ML-r2SCAN+rVV10 gives BaPTe₃ (space group P2₁, monoclinic) a CBM effective mass of 0.64 m_e. ML-r2SCAN+rVV10 predicts that non-crystalline TiO₂-SiO₂ (43 mol% SiO₂, balance TiO₂) (remark: a learned potential made the glass) has an elastic modulus of 79 GPa. ML-r2SCAN gives PbTa₂AsS₂ (space group P-6m2, hexagonal) a modulus of elasticity in shear of 39.2 GPa. ML-r2SCAN predicts that the (11-20) surface of Ba3NaSr6Cu3Pd3O13 (space group P-62m) has a surface energy of 0.89 J/m2. ML-r2SCAN predicts that YGdIn (space group P6₃/mmc, hexagonal) has a Drude plasma frequency of 2.67 eV. ML-HSE06 predicts that the (010) surface of CaMg2Te6 (space group C2221) (from the bulk band edges) has an E_vac − E_VBM of 5.32 eV. ML-r2SCAN with HSE06 band edges predicts that magnesium at the copper position in Tb₃CuSnS₇ (space group P6₃, hexagonal) (Δμ at the growth limit of lowest defect ΔHf) (remark: further charges may be stable) has a defect formation energy at mid-gap of 0.87 eV. ML-r2SCAN gives Mo₂RhPt (space group Pmm2, orthorhombic) an enthalpy of formation of -0.27 eV per atom. ML-r2SCAN predicts that a (116)-oriented surface of Ba₂ZnGa₇ (space group P-4m2, tetragonal) has an electron work function of 3.45 eV. ML-r2SCAN gives Pd₂Au₇Ge (space group P-4m2, tetragonal) a Drude plasma frequency of 5.38 eV. ML-r2SCAN+rVV10 gives non-crystalline TeO₂-Al₂O₃-Ta₂O₅ (22.6 mol% Al₂O₃ and 6.5 mol% Ta₂O₅, balance TeO₂) (remark: a learned potential made the glass) an E_form of -1.97 eV per atom. ML-r2SCAN with HSE06's shift predicts that non-crystalline PbO/Nb₂O₅-doped TiO₂ (5.2 mol% PbO and 4.7 mol% Nb₂O₅) (remark: a learned potential made the glass; this method failed a lab check) has a predicted Tauc band gap of 3.92 eV. ML-r2SCAN gives TaNi₃ on top of GaAs(100) a γ_int of 1.14 J/m2. ML-r2SCAN gives Ti6Al3GaSi4O26 (space group P31m) a modulus of elasticity in shear of 89 GPa. ML-r2SCAN+rVV10 predicts that the CoGa(110) (Pm-3m)/Ta₂C(0001) (P-3m1) interface, fit 2 (remark: this method failed a lab check) has a work of separation of 4.78 J/m2. ML-r2SCAN+rVV10 gives Pt₂TiS₆ (space group P-3m1, trigonal) a CBM effective mass of 0.80 m_e. ML-r2SCAN+rVV10 with HSE06 band edges predicts that the Cs₂PtC₂(10-10) (P-3m1)/AlAs(100) (F-43m) heterojunction has a valence band lineup (film measured from the substrate) of 1.67 eV. ML-r2SCAN gives MnCr2IrO8 (space group Cmmm) an enthalpy of formation of -1.81 eV per atom. ML-r2SCAN+rVV10 with HSE06 band edges gives Fd-3m LaRh2(110) on I-42d CaGeN2(110) (remark: this method failed a lab check) a Schottky barrier height for electrons of 2.18 eV. ML-r2SCAN with HSE06 band edges predicts that aluminum at the magnesium position in MgGa₂O₄ (space group Imma, orthorhombic) (Δμ at the growth limit of lowest defect ΔHf) (remark: further charges may be stable) has a defect formation energy at mid-gap of -1.42 eV. ML-r2SCAN predicts that amorphous Zn61Ga25Ge14 oxide (remark: a learned potential made the glass) has a static relative permittivity εr of 11.7. ML-r2SCAN predicts that ZrPa₃Ti₅O₁₄ (space group P-4m2, tetragonal) has a bulk resistivity at room temperature of 99 μΩ·cm. ML-HSEsol predicts that La2AlP3 (space group Pnma) has an enthalpy of formation of -1.38 eV per atom. ML-r2SCAN+rVV10 predicts that non-crystalline S₈₆Ti₁₄ (remark: a learned potential made the glass) has an E_form of -0.36 eV per atom.